Ca11ZnC24 (space group Pm) by ML-DFT-HSE06 -> estimated bandgap 1.6 eV
Th2H2SeO2 (space group R-3m) by ML-DFT-HSE06 -> estimated bandgap 3.7 eV
Hg4Te3 (space group Pnnm), for T = 300 K by ML-r2SCAN+rVV10 -> k_L (no isotope scattering) 0.3 W/(m·K)
largely disordered Sc3Ni gate on amorphous HfO2 by ML-DFT-r2SCAN (remark: a learned potential made the glass) -> work of separation W_sep without relaxation 4.3 J m⁻²
melt-quenched amorphous In–Fe–Te (35 at.% In, 25 at.% Fe and 40 at.% Te) by ML-r2SCAN+rVV10 (remark: a learned potential made the glass) -> density 6.3 g cm⁻³
CsKSn2O3 (space group R-3m), Ca on K's site by ML-r2SCAN+rVV10 with HSE06 band edges (remark: further charges may be stable) -> ε(1+/0) − E_v 1.5 eV
1L-GaS/ZrN(100) interface by ML-r2SCAN+rVV10 -> ideal work of separation (unrelaxed) 1.5 J m⁻²
amorphous Ge92Zr8 oxide by ML-r2SCAN with HSE06's shift (remark: a learned potential made the glass; this method failed a lab check) -> estimated E_g (Tauc) 5.0 eV
Ba2Ag2ZrSe5(010) surface (space group C2/m) by ML-r2SCAN+rVV10 -> ionization energy 4.7 eV
melt-quenched amorphous Si-Hf-O-N (cation ratio Si:Hf = 96:4, N/(N+O) = 0.59) by ML-r2SCAN+rVV10 (remark: a learned potential made the glass) -> energy of formation from the elements -1.8 eV atom⁻¹
amorphous Sc0.9Si0.1O1.55/Si gate stack by ML-r2SCAN with hybrid band edges (remark: a learned potential made the glass; this method failed a lab check) -> electron barrier height 1.7 eV
Pt, dilute Pd solute by ML-DFT-r2SCAN -> enthalpy of dissolution of the solute from its elemental form -0.2 eV
TlB3O5 (space group P2_12_12_1), N atom occupying an O lattice site (N_O) by an ML model of the study of a defect (r2SCAN, against HSE06's band edges) (remark: further charges may be stable) -> E_form (mid-gap Fermi level, growth conditions favoring the defect) 2.0 eV
CaYAuSn (space group F-43m) by ML-r2SCAN, quasi-harmonic to first order -> direction-averaged linear expansion coefficient α_L(300 K) computed with the r2SCAN functional 18 ppm/K
CaIr7N16 (space group P1) by ML-DFT-r2SCAN -> formation energy from the elements 0.2 eV atom⁻¹
Zn2Zr3O8 (space group P6_3mc) by ML-r2SCANh -> ε(0) 19
MgPd2Ga5 (space group R-3m) by ML-DFT-r2SCAN -> compression modulus 90 GPa
BiInO3 (space group R3c) by ML-DFT-r2SCAN -> m_h 3 m₀
melt-quenched amorphous AlPSiOx (Al:P:Si = 69:21:10) by ML-DFT-r2SCAN (remark: a learned potential made the glass) -> ε(0) 6.4
SnHScO3 (space group Cc) by ML-r2SCAN and r2SCAN+rVV10 -> ε(0) 15
PbZrO3/YSc0.5Lu0.5O3 on BaSn0.5Ge0.5O3(001) by an ML model of a dielectric-dependent hybrid + spin-orbit coupling (remark: this method failed a lab check) -> conduction band offset E_c(YSc0.5Lu0.5O3) − E_c(PbZrO3) 2.9 eV
LiHfNiGa (space group F-43m) by ML-DFT-r2SCAN -> ε(0) 28
In0.375Ga0.625P/AlAs on GaAs0.5P0.5(001) by ML-HSE06 + spin-orbit coupling (remark: this method failed a lab check) -> valence band offset E_v(In0.375Ga0.625P) − E_v(AlAs) 0.0 eV
HfNb2Se4 (space group C2/m) by ML-DFT-HSE06 -> estimated bandgap 0.0 eV